Estimates, from a fitted model

# ML-estimated band gap [electron-volts]; ML-estimated high-frequency dielectric constant; ML-estimated formation enthalpy [eV atom⁻¹]; ML-estimated thermal conductivity [W/mK]
CsBa2Ta3O10 | 3.62 4.1 -3.16 1.7
Cl0.95I0.05 | 2.77 3.7 -0.14 1.0
Se0.95S0.05 | 1.91 8 0.03 1.1
Cu0.98Co0.02BiSeO [No. 129] | 0.80 13 -0.72 0.9
Tl4MgSn2Se6 | 1.15 10 -0.56 0.35
LaH6CCl3O [No. 221] | 5.69 2.9 -1.18 1.3
CrBi2S0.05I1.95O11 | 2.52 5.0 -0.96 1.0
CuAl0.97Pr0.03Te2 | 2.11 7.5 -0.48 4.0
Mo2FeTlO8 | 2.12 4.3 -1.79 2.0
Al2BiGdO6 | 4.07 4.7 -2.96 2.5
Rb3.4Cs0.6Ag9Sb4S12 | 2.02 5.9 -0.51 0.26
Cd5MgO6 | 2.68 4.8 -1.60 4.6
BeSrSiS4 [No. 40] | 4.25 4.6 -1.47 1.9
GaMnSbS | 1.11 10 -0.54 3.9
Ba0.43Sr1.57ZnMoO6 | 2.73 4.6 -2.60 2.1
MgEu2O3 | 1.52 5.9 -3.13 3.2
CdNa2SiS4 | 3.31 4.1 -1.10 1.3
Ag2MoSe4 | 1.35 7.5 -0.26 1.2
Tl1.98Rb0.02PtCl6 | 2.06 4.2 -0.91 0.65
K2Cr2.96AgRh0.04Se6 | 0.97 8 -0.86 1.1
NaYbS0.4N1.6 [R-3m] | 1.68 5.6 -1.16 4.4
AlLiS14 | 2.57 4.5 -0.37 1.5
YPSe3Te | 1.55 7.0 -0.90 1.4
Ga0.7Fe0.3HO2 | 2.86 3.6 -1.68 4.4
Ba0.9Ca0.1MoP2O8 | 1.70 3.1 -2.65 3.4
Li2Na3Cs3Se3S | 3.03 3.8 -1.33 0.8
SbSCl | 2.27 7.5 -0.62 1.2
ZnLuNO | 2.96 5.3 -2.03 5.1
V2NiS5 | 0.11 18 -0.86 2.8
K3Ta1.96Br0.04AsSe11 | 1.57 6.1 -0.78 0.67
RbTb9Cd4Te18 | 1.22 7.6 -1.31 1.0
Yb1.2Y0.8O3 | 4.65 3.6 -3.86 4.7